Estimated by a model fitted to DFT

hexagonal Sc<sub>5</sub>Si<sub>3</sub>(0001) grown on tetragonal MoSi<sub>2</sub>(110)
functional: estimated r²SCAN+rVV10
work of separation: 3 J/m²

orthorhombic SrRuO<sub>3</sub>(010) grown on fcc Al(110)
functional: estimated r²SCAN+rVV10
work of separation: 3.2 J/m²

Al(001) on HfSi2(101) (C49 structure)
functional: estimated r²SCAN+rVV10
remark: this method has passed no lab check, and failed one on pairs that react
work of separation: 2.1 J/m²

Fm-3m NiSi2(110) on R-3m B6As(01-12)
functional: estimated r²SCAN+rVV10
remark: this method failed a lab check: work of separation
work of separation: 2.4 J/m²

film of Be(0001) on HfSiO<sub>4</sub>(100)
functional: estimated r²SCAN+rVV10
remark: this method failed a lab check: a work of adhesion's change between two substrates
work of separation: 0.7 J/m²

Fm-3m Ni(111) on P4/mbm Ta3B2(100)
functional: estimated r²SCAN+rVV10
work of separation: 4.8 J/m²

hexagonal K<sub>3</sub>As(0001) grown on orthorhombic MgB<sub>7</sub>(001)
functional: estimated r²SCAN+rVV10
work of separation: 1.2 J/m²

orthorhombic Sc<sub>2</sub>S<sub>3</sub>(001) grown on cubic GeTe(110)
functional: estimated r²SCAN+rVV10
work of separation: 0.5 J/m²